Estimates for ideal, clean interfaces

ML-estimated r2SCAN+rVV10 gives orthorhombic inverse perovskite Sr₃SiO (100) covered by PbFCl-type LaSF (001) a work of separation of 0.77 J/m2.
ML-estimated r2SCAN+rVV10 gives orthorhombic SrV₂O₆ (100) covered by cubic PbS (111) a work of separation of 0.34 J/m2.
ML-estimated r2SCAN+rVV10 predicts that tetragonal MoSi₂ (101) covered by trigonal Ti₂O (101̄0) has a work of separation of 4.34 J/m2.
ML-estimated r2SCAN+rVV10 predicts that R-3m Ti8C5(01-12) on P6/mmm MgB2(10-11) has a work of separation of 3.03 J/m2.
ML-estimated r2SCAN+rVV10 predicts that orthorhombic Na₂PtO₂ (010) covered by orthorhombic AuSn₄ (010) (remark: this method failed a lab check: work of separation) has a work of separation of 0.82 J/m2.
ML-estimated r2SCAN+rVV10 gives tetragonal TiSb₂ (112) covered by hexagonal Zr (0001) a work of separation of 3.22 J/m2.
ML-estimated r2SCAN+rVV10 gives AgMg(110) on Sr-ended SrHfO3(101) (orthorhombic perovskite structure) (remark: this method failed a lab check: a work of adhesion's change between two substrates) a work of separation of 0.74 J/m2.
ML-estimated r2SCAN+rVV10 predicts that tetragonal InPS₄ (100) covered by orthorhombic Sn₂S₃ (001) has a work of separation of 0.23 J/m2.
ML-estimated r2SCAN+rVV10 predicts that hexagonal SrP (101̄0) covered by orthorhombic CoGe₂ (110) (remark: this method failed a lab check: work of separation) has a work of separation of 1.74 J/m2.
ML-estimated r2SCAN+rVV10 predicts that body-centered cubic Ta (110) covered by rutile-type IrO₂ (100) has a work of separation of 5.72 J/m2.
ML-estimated r2SCAN+rVV10 predicts that B3 AlSb (100) covered by cubic GeTe (110) has a work of separation of 0.73 J/m2.
ML-estimated r2SCAN+rVV10 predicts that P-Ti₃AlC (100) covered by cubic YZn (111) has a work of separation of 3.01 J/m2.
ML-estimated r2SCAN+rVV10 predicts that Ta (110) on an OsB₂ (210) substrate (remark: this method has passed no lab check, and failed one on pairs that react) has a work of separation of 5.02 J/m2.
ML-estimated r2SCAN+rVV10 predicts that tetragonal Sn (110) covered by hexagonal La (0001) has a work of separation of 2.35 J/m2.
ML-estimated r2SCAN+rVV10 gives cubic LuPd (100) covered by cubic MgAg (100) a work of separation of 3.14 J/m2.
ML-estimated r2SCAN+rVV10 predicts that cubic SrO (100) covered by cubic ZnAl₂O₄ (100) has a work of separation of 1.34 J/m2.
ML-estimated r2SCAN+rVV10 predicts that t-ZrO₂ (100) covered by CsCl-type YAg (111) (remark: this method failed a lab check: work of separation) has a work of separation of 1.82 J/m2.
ML-estimated r2SCAN+rVV10 predicts that cubic BP (110) covered by orthorhombic Ca₂Ge (100) has a work of separation of 1.12 J/m2.
ML-estimated r2SCAN+rVV10 predicts that Fd-3m ZrW2(110) on Fm-3m Ag(111) has a work of separation of 3.01 J/m2.
ML-estimated r2SCAN+rVV10 predicts that hexagonal Zr₅Si₃ (0001) covered by trigonal Ta₂C (0001) has a work of separation of 4.53 J/m2.
ML-estimated r2SCAN+rVV10 predicts that tetragonal PdHg (101) covered by monoclinic TaSb₂ (101̄) has a work of separation of 1.28 J/m2.
ML-estimated r2SCAN+rVV10 predicts that Pd(001) on WB(112) (α-MoB structure) (remark: this method has passed no lab check, and failed one on pairs that react) has a work of separation of 4.17 J/m2.
ML-estimated r2SCAN+rVV10 predicts that P63/mmc Hf3Al3C5(0001) on R-3m Pt3Te4(0001) has a work of separation of 1.47 J/m2.
ML-estimated r2SCAN+rVV10 predicts that Im-3m W(110) on P4/mmm K2PdCl4(001) (remark: this method failed a lab check: work of separation) has a work of separation of 0.2 J/m2.